KSmPdO3 (space group #12); ML-DFT-r2SCAN; effective mass of holes 3.02 m0
Sr2AgScSe4 (space group #10); ML-DFT-r2SCAN; effective mass of holes 0.55 m0
Rb2KAmBr6 (space group #137); ML-r²SCAN+rVV10; effective mass of holes 8.9 m0
BaSn(AsO4)2 (space group #12); ML-DFT-r2SCAN; effective mass of holes 2.72 m0
Zr2CoRhBi2 (space group #6); ML-DFT-r2SCAN; effective mass of holes 0.85 m0
RaAgLaGeS4 (space group #18); ML-HSE06 with spin-orbit coupling where it matters, averaged at 300 K, over all directions; HSE06 mean hole effective mass m_h* 0.78 m0
Si-wadeite (K2Si4O9); ML-r²SCAN+rVV10; effective mass of holes 2.69 m0
C8H24Cl2N4 (space group #14); ML-r²SCAN+rVV10; effective mass of holes 7.4 m0
Re8Br7Cl21O12 (space group P4/nnc); ML-r²SCAN+rVV10; effective mass of holes 14.3 m0
K2PdSnSe4 (space group #140); ML-HSE06 with spin-orbit coupling where it matters, averaged at 300 K, over all directions; HSE06 mean hole effective mass m_h* 1.53 m0
Li2MgPuS4 (space group #10); ML-DFT-r2SCAN; effective mass of holes 1.48 m0
B6H22Br4N2Sn (space group #2); ML-r²SCAN+rVV10; effective mass of holes 4.2 m0